Surrogate-model predictions

[ML-predicted r2SCAN+rVV10] monoclinic SrBi2O4(100)/cubic KMgF3(100): ideal work of separation (W_sep) = 0.32 J/m²
[ML-predicted r2SCAN+rVV10] Pm-3m MgPd(110) on Pm-3n Nb3Au(110): ideal work of separation (W_sep) = 3.22 J/m²
[ML-predicted r2SCAN+rVV10] tetragonal Pt3Ge(101)/hexagonal Dy(10-11): ideal work of separation (W_sep) = 4.04 J/m²
[ML-predicted r2SCAN+rVV10] Pm-3m NiAl(110) on P42/mnm SnO2(100) (remark: this method failed a lab check: work of separation): ideal work of separation (W_sep) = 2.26 J/m²
[ML-predicted r2SCAN+rVV10] orthorhombic TlF3(010)/tetragonal YPO4(110): ideal work of separation (W_sep) = 1.12 J/m²
[ML-predicted r2SCAN+rVV10] hexagonal Zr5Si3(0001)/hexagonal LiPd(0001): ideal work of separation (W_sep) = 3.55 J/m²
[ML-predicted r2SCAN+rVV10] bcc Cs(100)/MoSi2-type TaNi2(001): ideal work of separation (W_sep) = 1.13 J/m²
[ML-predicted r2SCAN+rVV10] tetragonal ZrS(001)/C15 MgCu2(100): ideal work of separation (W_sep) = 1.26 J/m²
[ML-predicted r2SCAN+rVV10] Fm-3m TiC(100) on Pm-3m LaSn3(110): ideal work of separation (W_sep) = 1.43 J/m²
[ML-predicted r2SCAN+rVV10] cubic HfB12(111)/C15 PrMg2(111): ideal work of separation (W_sep) = 3.87 J/m²
[ML-predicted r2SCAN+rVV10] cubic HfRu(110)/perovskite Ti3AlN(110): ideal work of separation (W_sep) = 4.2 J/m²
[ML-predicted r2SCAN+rVV10] tetragonal Sn(101)/tetragonal Nb3Si2(100): ideal work of separation (W_sep) = 2.66 J/m²
[ML-predicted r2SCAN+rVV10] Fm-3m CaF2(110) on Fdd2 PdF4(110): ideal work of separation (W_sep) = 0.62 J/m²
[ML-predicted r2SCAN+rVV10] C2/m TaSb2(001) on F-43m ZnS(110) (remark: this method failed a lab check: work of separation): ideal work of separation (W_sep) = 1.61 J/m²
[ML-predicted r2SCAN+rVV10] Pmmn Cu3Sn(001) on I4/mmm Pt2Si(112): ideal work of separation (W_sep) = 2.58 J/m²
[ML-predicted r2SCAN+rVV10] face-centered cubic Ni(110)/zircon-type YVO4(110) (remark: this method failed a lab check: work of separation): ideal work of separation (W_sep) = 1.39 J/m²